Within ML-r2SCAN, Sm$_4$CO$_3$ in P4/mbm, tetragonal is found to have a theoretical density of 8.47 g cm⁻³. Within ML-GW (G0W0 from HSE06), ScInAgAsO$_2$ in R3m, rhombohedral is found to have an estimated lowest direct bandgap of 1.54 eV. Zr$_2$Mn$_3$Fe$_7$SnGe$_9$ in Amm2, orthorhombic was studied in ML-r2SCAN, where its position of the reflectivity dip equals 457 nm. TeS$_5$ in C2, monoclinic (at 300 K) was studied in ML-r²SCAN+rVV10, where its phonon frequency at which cumulative κ$_{lat}$ reaches 90% of the total equals 115 cm-1.